{"formula": "MoNb3Se8", "sg": "C2/c, No. 15", "xc": "ML-r2SCAN+rVV10", "maximum plasma frequency [eV]": 2.04}